Machine-learning estimates for real and hypothetical materials (not first-principles results)

[ML-DFT (r2SCAN)] Ba2Pt4Ge3Bi (P-4m2): bulk modulus B_0 = 92 GPa
[ML-DFT (r2SCAN)] Ti3TaIr2 (P4/mmm): bulk modulus B_0 = 208 GPa